Compound  Space group  Method  Remark  Estimated band gap [eV]
HfNNb2  P4/nmm, tetragonal  ML-HSE06  -  0.00
Na2MgRh2O6  C2/m  ML-HSE06  -  1.05
SrTm2S4  Pnma  ML-HSE06  4f levels left out  2.69
Pd8IrS8  Fm-3m  ML-HSE06  -  0.00
Ca4MgAl3B9O23  Cmc21  ML-HSE06  -  7.36
Ge8In7LuO16  Cmcm, orthorhombic  ML-HSE06  -  0.69
AgF2MnSe  P4/mmm, tetragonal  ML-HSE06  -  0.00
CoS6Ta3  P6322, hexagonal  ML-HSE06  -  0.00
Al4O9S27V12  C2/c, monoclinic  ML-HSE06  -  0.86
BaCd4S6  Cmce, orthorhombic  ML-HSE06  -  2.02
Ca4MgAl2Si3O14  P1  ML-HSE06  -  6.15
C4H7CaIN2OS2  P21/c, monoclinic  ML-HSE06  -  4.84
CaNb4O8  C2/m, monoclinic  ML-HSE06  -  0.06
Al2AuIr3La  P4/nmm, tetragonal  ML-HSE06  -  0.00
C2HgN2  I-42d, tetragonal  ML-HSE06  -  5.61
Mo3S3Sr  P63/m, hexagonal  ML-HSE06 with spin-orbit coupling  -  0.00
LiBiTeI2  P3c1  ML-HSE06  -  1.95
Cd3Cl8Co  R-3m, rhombohedral  ML-HSE06  -  4.19
(PH4)2TiF6  P-3m1  ML-HSE06  -  5.53
AlO8RbW2  P-3m1, trigonal  ML-HSE06  -  6.35
AgBrO2Pu  P321, trigonal  ML-HSE06  -  2.17
CsGaTe2  I-42d  ML-evGW0  -  2.88
CuMoNd2O6  P1, triclinic  ML-HSE06  4f levels left out  1.68
Hf3Na2Te7  P21, monoclinic  ML-GW (G0W0@r2SCAN)  -  1.17